Rough figures, taken from calculations and perturbed at random.

The short answer is that the approximate r²SCAN+rVV10 interface separation energy for AgMg(110)/C54-type TiSi2(010) is 1.78 J m⁻².
Based on approximate r²SCAN+rVV10, the work of separation per unit area for TiW(100) (Fd-3m) [bcc (100)] grown on Sr2Ge(100) (Pnma) (remark: this method failed a lab check: work of separation) is estimated at 1.8 J m⁻².
Density functional theory with approximate r²SCAN+rVV10 puts the work of separation per unit area for HfRu(110) (Pm-3m) grown on GaAs(110) (F-43m) (remark: this method failed a lab check: work of separation) at about 2.17 J m⁻².
The approximate r²SCAN+rVV10 value of the work of separation per unit area for Pd3B(001) (Pnma) grown on TiN(100) (Fm-3m) is about 2.34 J m⁻².
Turning to Ge(100) (Fd-3m) grown on BeO(10-10) (P63mc), the approximate r²SCAN+rVV10 work of separation per unit area amounts to about 0.7 J m⁻².
This section concerns P-421m BaTe3(001) on P-3m1 La2O2Se(01-11), whose work of separation per unit area in approximate r²SCAN+rVV10 is 0.07 J m⁻².
Modelling NdZn(111) (Pm-3m) grown on Ga(100) (Cmce) with approximate r²SCAN+rVV10, one finds that the work of separation per unit area is 1.71 J m⁻².
As for BaTiO3(100) (Amm2) grown on BiSe2(100) (C2/m), the work of separation per unit area with approximate r²SCAN+rVV10 comes out at about 1.10 J m⁻².
If approximate r²SCAN+rVV10 is used for Ta(110) (Im-3m) grown on LaAlO3(10-14) (R-3c) (remark: this method failed a lab check: work of separation), the resulting work of separation per unit area is about 2.03 J m⁻².
